Within ML-r2SCAN+U, Nb(SO4)F (space group Pbcn) is found to have a hole density of states mass of 6.3 m_e. BeZrN2 (space group P3m1, no. 156) was studied in ML-DFT-r2SCAN, where its hole density of states mass equals 1.54 m_e. Within ML-r2SCAN+rVV10, SnSe2S6 (space group C2/m, no. 12) is found to have a hole density of states mass of 2.80 m_e. Within ML-r2SCAN+rVV10, C13H12F2N2OCd (space group P-1, no. 2) is found to have a hole density of states mass of 7.5 m_e. Within ML-DFT-r2SCAN, Ca3Al3N5 (space group P-1, no. 2) is found to have a hole density of states mass of 3.17 m_e. Within ML-r2SCAN+rVV10, K8F5I3 (space group R-3m, no. 166) is found to have a hole density of states mass of 6.6 m_e. NaLaMo2O8 (space group I-4) was studied in ML-r2SCAN+U, where its hole density of states mass equals 7.4 m_e. Within ML-DFT-r2SCAN, CsAcPdO3 (space group C2/m, no. 12) is found to have a hole density of states mass of 6.2 m_e. Within ML-DFT-r2SCAN, KH3P4O12 (space group P1, no. 1) is found to have a hole density of states mass of 18.0 m_e. Within ML-r2SCAN+rVV10, RbNaNpCl6 (space group P-31c) is found to have a hole density of states mass of 19.2 m_e. Be4HgO5 (space group I4/m, no. 87) was studied in ML-DFT-r2SCAN, where its hole density of states mass equals 4.9 m_e. Ga3RhS6 (space group R-3, no. 148) was studied in ML-DFT-r2SCAN, where its hole density of states mass equals 4.4 m_e.